# ML estimates for possibly hypothetical materials

Task: estimate the ML-DFT-r2SCAN result for Ge5RuCu4 [P4/mmm].
Answer: transverse sound velocity 2.02 km/s

Task: estimate the ML-DFT-r2SCAN result for Zr5Ge4 [P41212].
Answer: transverse sound velocity 3.33 km/s